Values estimated by a neural network:

TiCeO4 (P2/c) | ML-r2SCANh | cell volume per atom 11.7 A^3/atom